Q: What does ML-r2SCAN with HSE06 band edges give for Mo2B on Si(001), with segregated La (remark: this method failed a lab check)?
A: The Schottky barrier Φn is 0.31 eV.